Machine-learning estimates, not calculations

[surrogate r2SCAN+rVV10] cubic ScPt (111) covered by rock-salt HoAs (100): work of separation W_sep = 1.92 J/m2
[surrogate r2SCAN+rVV10] orthorhombic Cs2P3 (111) covered by hexagonal ZrNi3 (10-10) (remark: this method failed a lab check: work of separation): work of separation W_sep = 1.51 J/m2
[surrogate r2SCAN+rVV10] C15 LuIr2 (111) covered by bcc K (110): work of separation W_sep = 1.45 J/m2
[surrogate r2SCAN+rVV10] In (101) bonded to Ru-terminated RuSi (111) (caesium chloride type) (remark: this method has passed no lab check, and failed one on pairs that react): work of separation W_sep = 2.53 J/m2
[surrogate r2SCAN+rVV10] rhombohedral NaScO2 (10-14) covered by hexagonal WC (10-10) (remark: this method failed a lab check: work of separation): work of separation W_sep = 0.79 J/m2
[surrogate r2SCAN+rVV10] C15 YPt2 (110) covered by CsCl-type TmTl (110): work of separation W_sep = 3.05 J/m2
[surrogate r2SCAN+rVV10] trigonal SrZn2As2 (10-11) covered by hexagonal SrPd5 (10-10) (remark: this method failed a lab check: work of separation): work of separation W_sep = 2.2 J/m2
[surrogate r2SCAN+rVV10] cubic SrS (100) covered by L12 VRh3 (100) (remark: this method failed a lab check: work of separation): work of separation W_sep = 1.4 J/m2
[surrogate r2SCAN+rVV10] Fm-3m NiSi2(111) on Fm-3m Ag(100): work of separation W_sep = 2.02 J/m2
[surrogate r2SCAN+rVV10] TiO2 (112) (I4_1/amd) covered by orthorhombic Cs2S3 (010): work of separation W_sep = 0.37 J/m2
[surrogate r2SCAN+rVV10] tetragonal Nb5Te4 (110) covered by tetragonal Hf5Te4 (110): work of separation W_sep = 1.41 J/m2
[surrogate r2SCAN+rVV10] Pm-3m MgAu(110) on P42/mnm TiO2(110) (remark: this method failed a lab check: work of separation): work of separation W_sep = 1.24 J/m2
[surrogate r2SCAN+rVV10] perovskite YScO3 (110) covered by B2 YAg (110) (remark: this method failed a lab check: work of separation): work of separation W_sep = 1.75 J/m2
[surrogate r2SCAN+rVV10] Fm-3m Fe3Al(100) on Fm-3m TiC(100): work of separation W_sep = 3.5 J/m2
[surrogate r2SCAN+rVV10] cubic V3Ge (111) covered by antifluorite Rh2P (111): work of separation W_sep = 4.19 J/m2
[surrogate r2SCAN+rVV10] L10 MnPt (110) covered by anti-ThCr2Si2-type La2BiO2 (103): work of separation W_sep = 1.86 J/m2
[surrogate r2SCAN+rVV10] α-BiTaO4 (010) covered by C15 NdPt2 (110) (remark: this method failed a lab check: work of separation): work of separation W_sep = 2.1 J/m2
[surrogate r2SCAN+rVV10] rhombohedral InGaZnO4 (11-20) covered by orthorhombic Ni2Ge (101) (remark: this method failed a lab check: work of separation): work of separation W_sep = 1.53 J/m2
[surrogate r2SCAN+rVV10] rhombohedral RbIO3 (11-20) covered by monoclinic Hf2Te (001) (remark: this method failed a lab check: work of separation): work of separation W_sep = 1.76 J/m2
[surrogate r2SCAN+rVV10] orthorhombic Ni2Ge (001) covered by fcc Al (111): work of separation W_sep = 3.85 J/m2
[surrogate r2SCAN+rVV10] P4/mmm NbIr(100) on Pm-3m Pd3Sn(100): work of separation W_sep = 4.64 J/m2
[surrogate r2SCAN+rVV10] R-3m PtCoO2(0001) on I-42d CuAlTe2(110) (remark: this method failed a lab check: work of separation): work of separation W_sep = 3.24 J/m2
[surrogate r2SCAN+rVV10] cubic GaP (110) covered by monoclinic LaTaO4 (100): work of separation W_sep = 0.91 J/m2
[surrogate r2SCAN+rVV10] orthorhombic Hf3AlN (001) covered by trigonal Ti2O (0001): work of separation W_sep = 3.76 J/m2
[surrogate r2SCAN+rVV10] rhombohedral CuFeO2 (01-12) covered by cubic AlP (100): work of separation W_sep = 1.01 J/m2
[surrogate r2SCAN+rVV10] sulvanite-type Cu3VSe4 (110) covered by tetragonal Zr3Te (110) (remark: this method failed a lab check: work of separation): work of separation W_sep = 2.78 J/m2
[surrogate r2SCAN+rVV10] tetragonal HfO2 (100) covered by rhombohedral Y2C (10-14) (remark: this method failed a lab check: work of separation): work of separation W_sep = 2.51 J/m2
[surrogate r2SCAN+rVV10] orthorhombic Mo2C (010) covered by B20 PdGa (110): work of separation W_sep = 3.4 J/m2
[surrogate r2SCAN+rVV10] cubic CuI (110) covered by orthorhombic Gd3NbO7 (100): work of separation W_sep = 0.79 J/m2
[surrogate r2SCAN+rVV10] cubic CoSi (111) covered by hexagonal TiB2 (0001): work of separation W_sep = 5.37 J/m2
[surrogate r2SCAN+rVV10] cubic TaC (100) covered by hexagonal AuSn (10-11): work of separation W_sep = 1.62 J/m2
[surrogate r2SCAN+rVV10] fcc Pd (100) covered by orthorhombic CaAg (001): work of separation W_sep = 3.33 J/m2